Surrogate-model predictions

{"formula": "anatase titanium(IV) oxide", "case": "complex of oxygen-site arsenic and titanium-site carbon", "xc": "ML-HSE06 hybrid DFT", "binding energy ((As_O-C_Ti)[+5] formed from As_O[+5] + C_Ti[0], positive = bound) [eV]": 2.71}
{"formula": "rhombohedral lanthanum aluminium oxide", "sg": "R-3c", "case": "complex of aluminum-site antimony and copper at an interstitial site", "xc": "ML-predicted HSE06 hybrid DFT", "remark": "shallow levels aren't counted", "(−1/+1) level relative to the valence band maximum [eV]": 4.84}
{"formula": "diamond cubic Si", "sg": "Fd-3m", "case": "interstitial Fe next to interstitial Na", "xc": "surrogate HSE06 hybrid DFT", "binding energy ((Fe_i-Na_i)[+1] formed from Fe_i[0] + Na_i[+1], positive = bound) [eV]": 0.15}
{"formula": "C", "sg": "Fd-3m", "case": "B on C's site next to a vacancy of C", "xc": "ML-HSE06 hybrid DFT", "binding energy ((B_C-Va_C)[−1] formed from B_C[−1] + Va_C[0], positive = bound) [eV]": 2.33}
{"formula": "α-calcium difluoride", "case": "complex of calcium-site magnesium and calcium-site magnesium", "xc": "ML-estimated HSE06 hybrid DFT", "remark": "shallow levels aren't counted", "(−2/−1) level relative to the valence band maximum [eV]": 9.36}
{"formula": "cubic boron monoarsenide", "case": "complex of boron-site zinc and carbon at an interstitial site", "xc": "ML-estimated HSE06 hybrid DFT", "binding energy (Fermi level at the conduction band minimum, positive = bound) [eV]": 0.33}
{"formula": "indium gallium zinc oxide", "sg": "P2/m", "case": "complex of indium-site lithium and zinc-site yttrium, ordered alloy", "xc": "ML-HSE06 hybrid DFT", "remark": "shallow levels aren't counted", "(−1/0) level relative to the valence band maximum [eV]": 0.8}
{"formula": "zirconium(IV) oxide", "sg": "P4_2/nmc", "case": "migration of the calcium interstitial, tetragonal, +2 charge state", "xc": "estimated HSE06 hybrid DFT", "migration barrier [eV]": 2.02}
{"formula": "θ-aluminum(III) oxide", "case": "complex of aluminum-site hafnium and oxygen-site phosphorus", "xc": "estimated HSE06 hybrid DFT", "binding energy ((Hf_Al-P_O)[−1] formed from Hf_Al[0] + P_O[−1], positive = bound) [eV]": 0.58}
{"formula": "ordered Hf0.5Zr0.5O2", "sg": "Pc", "case": "complex of zirconium-site boron and hafnium-site magnesium, ordered alloy", "xc": "ML-estimated HSE06 hybrid DFT", "remark": "shallow levels aren't counted", "(0/+1) level relative to the valence band maximum [eV]": 0.84}
{"formula": "zinc-blende gallium monoarsenide", "sg": "F-43m", "case": "complex of gallium-site carbon and gallium-site lutetium", "xc": "ML-HSE06 hybrid DFT", "binding energy (neutral pair from neutral constituents, positive = bound) [eV]": 0.4}
{"formula": "NiSi2", "sg": "Fm-3m", "case": "Sr migration by the vacancy mechanism, fluorite-type, on Ni's site, paired with a vacancy of Ni", "xc": "ML-predicted r2SCAN meta-GGA", "migration barrier [eV]": 3.46}
{"formula": "α-quartz SiO2", "sg": "P3221", "case": "K on Si's site next to interstitial Li", "xc": "ML-predicted HSE06 hybrid DFT", "binding energy ((K_Si-Li_i)[−1] formed from K_Si[−2] + Li_i[+1], positive = bound) [eV]": 3.13}
{"formula": "indium monophosphide", "sg": "F-43m", "case": "migration of the molybdenum interstitial, zinc-blende, neutral", "xc": "ML-predicted r2SCAN meta-GGA", "migration barrier [eV]": 1}
{"formula": "monoclinic gallium sesquioxide", "case": "complex of gallium-site carbon and hydrogen at an interstitial site", "xc": "ML-estimated HSE06 hybrid DFT", "remark": "shallow levels aren't counted", "(0/+2) level relative to the valence band maximum [eV]": 3.67}
{"formula": "ferroelectric orthorhombic hafnium(IV) oxide", "case": "complex of hafnium-site molybdenum and hafnium-site sodium", "xc": "ML-estimated HSE06 hybrid DFT", "binding energy ((Mo_Hf-Na_Hf)[−4] formed from Mo_Hf[−1] + Na_Hf[−3], positive = bound) [eV]": -0.33}